Machine-learning estimates, not calculations

ML-predicted r²SCAN+rVV10 run on R-3m YOF(0001) on P42/mnm CoF2(100) finished: work of interfacial separation = 0.65 J/m^2
ML-predicted r²SCAN+rVV10 run on MgB2(10-11) (P6/mmm)/NiSb2(101) (Pnnm) finished: work of interfacial separation = 1.66 J/m^2
ML-predicted r²SCAN+rVV10 run on Cu(111) (Fm-3m)/Ag2MoO4(111) (Fd-3m) (remark: this method failed a lab check: work of separation) finished: work of interfacial separation = 1.19 J/m^2
ML-predicted r²SCAN+rVV10 run on Zr5Te4(110) (I4/m)/Ta3N5(001) (Cmcm) (remark: this method failed a lab check: work of separation) finished: work of interfacial separation = 1.56 J/m^2